Estimates, from a fitted model

Columns: ML-estimated volume per atom [Å³]; ML-estimated melting temperature T_m [K]; ML-estimated Debye characteristic temperature [K]; ML-estimated enthalpy of formation [eV atom⁻¹]; ML-estimated thermal conductivity κ [W/(m K)]
PSiPt is 15.7 1517 430 -0.60 16.6
HoReW₂S₈ is 19.7 1449 250 -0.96 4.87
Nd₅Mg₅B₁₂Fe₄Si₆ is 13.5 1676 550 -0.52 4.01
SrDy₄Si₂Se₄O₇ is 16.9 1837 310 -3.00 1.86
CsBC9O3F5 is 14.2 570 220 -1.03 1.75
HoHSe0.8S0.2 is 16.5 1730 320 -1.57 3.03
Na2Co4P4O is 14.3 1267 370 -0.75 13.8
SnI₃ is 43 408 99 -0.42 0.58
Pb₂BiI is 35 630 110 -0.28 7.6
H₉PtC₄N₃F₂ is 9.8 425 280 -0.37 1.79
WH₁₀C₂N₂O₂F₄ is 9.0 418 280 -1.01 1.56
ONi₃ is 10.1 1396 380 -0.45 24.2
K₂SnGe₂H₂O₈ is 13.5 1133 360 -1.87 1.69
Sr₂VBiO₆ is 16.0 1459 300 -2.63 1.53
Rb₂SbO₆ is 17.1 987 230 -1.19 1.44
SrEu₂ZnO₅ (No. 62) is 13.8 1975 360 -3.01 3.01